Neither calculated nor measured, every value below is a machine-learned model's estimate of what the named method would find. Some random noise has been added.

For the neutral-interstitial binding energy of the Zn_i defect trapped by the Ga4V cluster in Si, ML-HSE06 yields about 2.8 eV.
In ML-HSE06, the interstitial binding energy (relative to the existing neutral cluster and a distant neutral interstitial, positive if bound) associated with an interstitial H atom attached to a single Se2V defect in Si-I is about 2.3 eV.
We report the ML-HSE06 pairing energy for neutral pair from neutral constituents (positive means attraction) for O on Ge's site next to interstitial Li in zinc-blende SiGe (F-43m, an ordered alloy) as 0.8 eV.
Here the binding energy (positive if they attract) (between neutral defects) for Cd on Ge's site next to interstitial Mn in diamond-cubic Ge (Fd-3m) is given by ML-HSE06 as 1.7 eV.
At the ML-HSE06 level, the interstitial binding energy (relative to the existing neutral cluster and a distant neutral interstitial, positive if bound) for the complex formed when an interstitial Ta atom joins a vacant site bordered by three B in substitutional positions in diamond cubic Si (Fd-3m) is 4.6 eV.
The ML-HSE06 result for the E<sub>bind</sub> (neutral pair from neutral constituents, isolated defects minus complex) of the vacancy-Hf pair (Vac<sub>Si</sub>–Hf<sub>Si</sub>) in zinc-blende Si<sub>0.5</sub>Ge<sub>0.5</sub> (an ordered alloy) is 2.8 eV.
Method: ML-HSE06; property: binding energy of the complex (positive if bound) for neutral defects; structure: the W-Pt pair (W_Ge–Pt_Ge) in zinc-blende SiGe (an ordered alloy); value: about 0.42 eV.
ML-HSE06 | Li_Ge-Cu_i in zincblende SiGe (compositionally ordered alloy) | binding energy (positive if they attract) (between neutral defects) | 3.4 eV
ML-HSE06 puts the E_b (neutral pair from neutral constituents, isolated defects minus complex) for As on Ge's site next to interstitial Zn in zinc-blende SiGe (F-43m, an ordered alloy) at 0.3 eV.
